{"compound": "Ir(001) on B-ended Ta2B(001) (CuAl2 structure)", "method": "ML-r²SCAN+rVV10", "remark": "this method failed a lab check", "interfacial work of separation [J/m^2]": 5.94}
{"compound": "Ag(111)/B-ended YB2(0001) stack", "method": "ML-r²SCAN+rVV10", "remark": "this method failed a lab check", "interfacial work of separation [J/m^2]": 2.92}
{"compound": "Co(0001)/ReB2(11−20) stack", "method": "ML-r²SCAN+rVV10", "remark": "this method failed a lab check", "interfacial work of separation [J/m^2]": 4.88}
{"compound": "Rh(111)/Y2SiO5(001) stack", "method": "ML-r²SCAN+rVV10", "remark": "this method failed a lab check", "interfacial work of separation [J/m^2]": 1.18}
{"compound": "Ta(110) on ReB2(10−10) (rhenium diboride structure)", "method": "ML-r²SCAN+rVV10", "remark": "this method failed a lab check", "interfacial work of separation [J/m^2]": 5.76}
{"compound": "Cu(111)/MgF2(101) stack", "method": "ML-r²SCAN+rVV10", "remark": "this method failed a lab check", "interfacial work of separation [J/m^2]": 0.49}
{"compound": "W(110) on Ti-ended Ti5Si3(0001) (Mn5Si3 structure)", "method": "ML-r²SCAN+rVV10", "remark": "this method failed a lab check", "interfacial work of separation [J/m^2]": 4.15}
{"compound": "NiAl(110) on KTaO3(110) (cubic perovskite structure)", "method": "ML-r²SCAN+rVV10", "remark": "this method failed a lab check", "interfacial work of separation [J/m^2]": 0.95}
{"compound": "W(110) on MgF2(100) (rutile structure)", "method": "ML-r²SCAN+rVV10", "remark": "this method failed a lab check", "interfacial work of separation [J/m^2]": 0.60}
{"compound": "Na(110)/MoN(10−10) stack", "method": "ML-r²SCAN+rVV10", "remark": "this method failed a lab check", "interfacial work of separation [J/m^2]": 1.27}
{"compound": "Os(0001)/LaAlO3(10−14) stack", "method": "ML-r²SCAN+rVV10", "remark": "this method failed a lab check", "interfacial work of separation [J/m^2]": 1.43}
{"compound": "Li(110)/C54-type TiSi2(001) stack", "method": "ML-r²SCAN+rVV10", "remark": "this method failed a lab check", "interfacial work of separation [J/m^2]": 1.87}